## non-crystalline Si39Ga29As19Te13
an ML model of a learned potential results
volumetric mass density: 4.42 g cm⁻³

## amorphous Mg68La22As10 oxide
an ML model of a learned potential results
volumetric mass density: 4.14 g cm⁻³

## non-crystalline As34S23Te23Sb20
an ML model of a learned potential results
volumetric mass density: 4.79 g cm⁻³

## amorphous Si63Ta37 oxide
an ML model of a learned potential results
volumetric mass density: 3.95 g cm⁻³

## amorphous Al64Si36 oxynitride with 24% N
an ML model of a learned potential results
volumetric mass density: 2.81 g cm⁻³

## amorphous Se20Sb35S45
an ML model of a learned potential results
volumetric mass density: 4.26 g cm⁻³

## amorphous S48Al29Y23 oxide
an ML model of a learned potential results
volumetric mass density: 3.30 g cm⁻³

## non-crystalline As0.25Sb0.75
an ML model of a learned potential results
volumetric mass density: 5.73 g cm⁻³

## non-crystalline Te77Ge12Ga11
an ML model of a learned potential results
volumetric mass density: 5.40 g cm⁻³

## non-crystalline Se72Te22Sb6
an ML model of a learned potential results
volumetric mass density: 4.75 g cm⁻³

## non-crystalline Si0.68Y0.32O1.18N0.44
an ML model of a learned potential results
volumetric mass density: 3.50 g cm⁻³

## non-crystalline S43As38Se11Ga8
an ML model of a learned potential results
volumetric mass density: 3.51 g cm⁻³